Estimates, from a fitted model

ML-estimated energy gap [electronvolts]:
CCl₂Eu₂, 0.94
SmCl3O9, 6.82
Zn₃Bi₂O₆ (No. 9), 2.58
Co₀.₉₈Ru₀.₀₂P₂, 0.36
K2Al3CuSe6, 2.58
Ba₂SrWN₄ (No. 70), 2.31
CsCeMgSe₃, 2.52
Ho₀.₉₉Y₀.₀₁VO₃, 1.66
IrB₃As₃, 1.24
Fe1.091Al1.8698Cu0.0382O4, 3.01
Li₂TiSO₆, 3.80
In₈Te₁₄.₃S₀.₇, 0.98
In8Te13.96S1.04, 0.97
Ge0.8MoW0.2S4, 1.68
LiI₀.₈Cl₀.₂, 6.09
Ga₁.₂Sb₀.₈Se₀.₀₀₃, 0.57